Surrogate-model predictions

{"compound": "Fm-3m Rh(111) on P6422 TaSi2(10-11)", "method": "ML-estimated r2SCAN+rVV10", "ideal work of separation (W_sep) [J m⁻²]": 4.75}
{"compound": "AuSn(10-11)/Rb2HgO2(001) interface", "method": "ML-estimated r2SCAN+rVV10", "remark": "this method failed a lab check: work of separation", "ideal work of separation (W_sep) [J m⁻²]": 0.45}
{"compound": "Pt(100)/Ta2B(001) interface", "method": "ML-estimated r2SCAN+rVV10", "ideal work of separation (W_sep) [J m⁻²]": 6.66}
{"compound": "Ir(100)/LaN(100) interface", "method": "ML-estimated r2SCAN+rVV10", "remark": "this method failed a lab check: work of separation", "ideal work of separation (W_sep) [J m⁻²]": 2.83}
{"compound": "Cr3C(001)/Pt2Te3(0001) interface", "method": "ML-estimated r2SCAN+rVV10", "ideal work of separation (W_sep) [J m⁻²]": 2.32}
{"compound": "TiB(001)/cubic ZrO2(110) interface", "method": "ML-estimated r2SCAN+rVV10", "remark": "this method failed a lab check: work of separation", "ideal work of separation (W_sep) [J m⁻²]": 2.38}
{"compound": "TaSi2(10-10)/BaBr2(101) interface", "method": "ML-estimated r2SCAN+rVV10", "remark": "this method failed a lab check: work of separation", "ideal work of separation (W_sep) [J m⁻²]": 0.88}
{"compound": "Fm-3m Ag(111) on P21/c Pd7Se2(10-1)", "method": "ML-estimated r2SCAN+rVV10", "ideal work of separation (W_sep) [J m⁻²]": 2.28}
{"compound": "Te2O5(001)/LaGaO3(110) interface", "method": "ML-estimated r2SCAN+rVV10", "ideal work of separation (W_sep) [J m⁻²]": 1.59}
{"compound": "CuGaO2(11-20)/SrCaSn(001) interface", "method": "ML-estimated r2SCAN+rVV10", "ideal work of separation (W_sep) [J m⁻²]": 1.44}
{"compound": "Ni3Si(100)/RbCaF3(110) interface", "method": "ML-estimated r2SCAN+rVV10", "remark": "this method failed a lab check: work of separation", "ideal work of separation (W_sep) [J m⁻²]": 0.83}
{"compound": "Cu(111)/TaNi3(001) interface", "method": "ML-estimated r2SCAN+rVV10", "ideal work of separation (W_sep) [J m⁻²]": 4.15}